Machine-learning estimates, not calculations

crystal; space group; case; functional; migration barrier [eV]
ZrSiO4; I41/amd; Cl migration by the vacancy mechanism, zircon-type, on O's site, paired with a vacancy of O, charge +3; ML-predicted HSE06; 2.77
yttrium trifluoride (YF₃); Pnma; diffusion of interstitial Ga, orthorhombic, +3 charge state; ML-predicted r2SCAN; 1.58
beryllia (BeO); P6₃mc; diffusion of interstitial In, wurtzite, +1 charge state; ML-HSE06; 0.94
zinc telluride (ZnTe); F4̄3m; Zn-vacancy-assisted migration of Zn-site Ta, zinc-blende, -2 charge state; estimated r2SCAN; 1.53
zinc(II) selenide (ZnSe); F4̄3m; diffusion of interstitial Fe, zinc-blende, +1 charge state; ML-predicted r2SCAN; 0.32
Y2O3; Ia-3; Nb migration by the vacancy mechanism, bixbyite, on Y's site, paired with a vacancy of Y, charge -1; surrogate r2SCAN; 3.34
gallium(III) arsenide (GaAs); F4̄3m; Ga-vacancy-assisted migration of Ga-site Re, zinc-blende, -2 charge state; ML-HSE06; 2.26
HfO2; Pca21; In migration by the interstitial mechanism, polar orthorhombic, charge +1; surrogate HSE06; 1.72
lanthanum(III) oxide (La₂O₃); P3̄m1; La-vacancy-assisted migration of La-site Na, hexagonal, -5 charge state; estimated r2SCAN; 1.67
yttrium aluminum garnet (Y₃Al₅O₁₂); Ia3̄d; O-vacancy-assisted migration of O-site C, garnet, -2 charge state; ML-predicted HSE06; 3.59
SiC; F-43m; Mn migration by the interstitial mechanism, 3C, charge 0; ML-estimated r2SCAN; 2.36
Cu2O; Pn-3m; Si migration by the interstitial mechanism, cuprite, charge +2; surrogate r2SCAN; 0.76
lanthanum aluminum oxide (LaAlO₃); R3̄c; diffusion of interstitial Lu, rhombohedral, +3 charge state; surrogate r2SCAN; 2.26
CdTe; F-43m; Ti migration by the interstitial mechanism, zinc-blende, charge +4; ML-predicted HSE06; 1.37
gallium(III) antimonide (GaSb); F4̄3m; Ga-vacancy-assisted migration of Ga-site La, zinc-blende, -1 charge state; ML-predicted HSE06; 2.19
zirconium oxide (ZrO₂); P4₂/nmc; diffusion of interstitial Ti, tetragonal, +4 charge state; surrogate r2SCAN; 2.45
TiO2; I41/amd; Zr migration by the interstitial mechanism, anatase, charge +2; ML-estimated r2SCAN; 1.34
gallia (Ga₂O₃); C2/m; diffusion of interstitial Co, β-phase, +2 charge state; ML-predicted r2SCAN; 0.27
stannic oxide (SnO₂); P4₂/mnm; diffusion of interstitial Ti, rutile, +1 charge state; ML-predicted r2SCAN; 0.96
boron monoarsenide (BAs); F4̄3m; diffusion of interstitial Au, zinc-blende, -1 charge state; ML-estimated HSE06; 1.31